Surrogate-model predictions

Formula & Functional & Remark & Work per unit area to separate the interface into two free surfaces [J/m²] \\
\hline
R$\bar{3}$m PtCoO$_2$ (0001) deposited on Pm$\bar{3}$n W (110) & surrogate r2SCAN+rVV10 & - & 7.01 \\
P-3m1 Ag2F(01-11) on Cmcm BaPd(010) & surrogate r2SCAN+rVV10 & - & 1.78 \\
P6$_3$/mmc NiAs (10$\bar{1}$0) deposited on Fm$\bar{3}$m Cs$_2$GeF$_6$ (110) & surrogate r2SCAN+rVV10 & this method failed a lab check: work of separation & 0.18 \\
Pmc21 AlGaN2(100) [wurtzite (11-20)] on I-42d ZnGeP2(100) & surrogate r2SCAN+rVV10 & - & 1.71 \\
P$\bar{4}$2$_1$c Pd$_4$Se (001) deposited on Fd$\bar{3}$m C (110) & surrogate r2SCAN+rVV10 & this method failed a lab check: work of separation & 3.57 \\
Fd$\bar{3}$m ScNi$_2$ (100) deposited on I$\bar{4}$2m Zr$_3$GeO$_8$ (001) & surrogate r2SCAN+rVV10 & this method failed a lab check: work of separation & 3.23 \\
Pm$\bar{3}$m BaNbO$_3$ (100) deposited on Pm$\bar{3}$m Sr$_3$SnO (100) & surrogate r2SCAN+rVV10 & - & 1.3 \\
Fd$\bar{3}$m Si (110) deposited on R$\bar{3}$m NaLuS$_2$ (10$\bar{1}$4) & surrogate r2SCAN+rVV10 & - & 0.81 \\
P6$_3$/mmc TaS$_2$ (0001) deposited on Imma Ca$_3$GeO (110) & surrogate r2SCAN+rVV10 & this method failed a lab check: work of separation & 1.75 \\
P21/c MoO2(100) on P63/mmc Hf(10-11) & surrogate r2SCAN+rVV10 & - & 3.5 \\
C2/m NbTe2(10-1) on Pnma Ni2Si(001) & surrogate r2SCAN+rVV10 & - & 1.49 \\
I4/mmm TaNi$_2$ (112) deposited on I$\bar{4}$2m Cu$_2$CdSnTe$_4$ (001) & surrogate r2SCAN+rVV10 & this method failed a lab check: work of separation & 2.47 \\